Estimates, from a fitted model

For each compound: ML-estimated compression modulus [GPa]; ML-estimated Debye temperature [K]; ML-estimated thermal conductivity [W/(m K)]; ML-estimated formation enthalpy [eV/atom]
Mn<sub>2.02</sub>V<sub>0.9684</sub>Mo<sub>0.1076</sub>Al<sub>0.904</sub>, 130 505 14.4 -0.33
Sr<sub>7</sub>Co<sub>3</sub>, 18 142 1.23 0.07
CaO<sub>6</sub>, 25 310 1.99 -0.84
SnPt<sub>7</sub>, 250 216 22.1 -0.20
TaSe4, 45 205 4.76 -0.58
Al<sub>6</sub>As, 75 412 32.5 -0.10
Mg<sub>0.07</sub>Fe<sub>0.93</sub>O (Fm-3m), 160 474 4.72 -1.54
SrMg<sub>3</sub>GeN<sub>4</sub>, 110 539 3.44 -0.90
NdFeAsO<sub>0.9</sub>F<sub>0.1</sub>, 100 317 3.18 -1.94
Hg<sub>3</sub>Sb<sub>2</sub>I<sub>9</sub>, 15 103 0.368 -0.31
Na<sub>2</sub>La<sub>10</sub>Sb<sub>2</sub>S<sub>19</sub>, 63 266 0.81 -2.02
Nb2Te4In, 51 177 1.21 -0.55
K<sub>2</sub>BiPb<sub>2</sub>ClO<sub>4</sub>, 30 179 1.10 -1.49
La<sub>4</sub>CdO<sub>7</sub>, 120 354 2.13 -3.33
Sn<sub>3</sub>V<sub>2</sub>Se<sub>8</sub>, 39 194 1.14 -0.61
W<sub>0.9</sub>Mo<sub>0.1</sub>As<sub>2</sub>, 180 397 9.4 -0.16
Gd<sub>2</sub>Cu, 46 184 8.5 -0.16
Ce<sub>2</sub>Co<sub>2</sub>Ge, 70 226 4.04 -0.49
Sr<sub>1.94</sub>Ca<sub>0.06</sub>FeH<sub>6</sub>, 53 432 2.87 -0.55
GaSiO<sub>3</sub>, 120 551 16.6 -2.65
Ir<sub>5</sub>C<sub>4</sub>, 300 329 21.4 0.19
Fe<sub>0.34</sub>Co<sub>0.66</sub>, 170 444 121 -0.07
EuRu<sub>4</sub>Si<sub>12</sub>, 160 498 5.8 -0.49
Zr<sub>1.88</sub>Sb<sub>0.12</sub>Ir, 160 231 4.77 -0.82
Dy<sub>2</sub>Ru<sub>2</sub>O<sub>7</sub>, 200 468 3.86 -2.50
BaNiSbF, 58 224 5.8 -1.87
CoB<sub>2</sub>, 260 801 40.4 -0.19
GdSn, 61 229 14.2 -0.84
Cd(CO)<sub>2</sub>, 61 297 2.99 -0.76
SrNdFeO4, 140 441 3.62 -2.92
Ba2Cl6Pd, 28 184 0.99 -2.15
Mn<sub>2</sub>Si, 150 554 9.2 -0.33